Predictions of a model fitted to DFT for known or invented materials (not simulated directly):

ML-r2SCAN with HSE06 band edges predicts that silicon (001) covered by titanium diboride (remark: this method failed a lab check) has an n-SBH of 0.4 eV. ML-DFT (r2SCAN) gives Hf$_{10}$Ti$_{8}$Ni$_{9}$Pd$_{15}$ in P6$_{3}$/m a plasma energy ħω_p of 2.1 eV.